Estimates for ideal, clean interfaces

| Compound | Method | Remark | Work of separation [J/m²] |
|---|---|---|---|
| rutile-structured GeO$_{2}$(110)/Ca(001) interface | ML-predicted r2SCAN+rVV10 | this method failed a lab check: a work of adhesion's change between two substrates | 2.59 |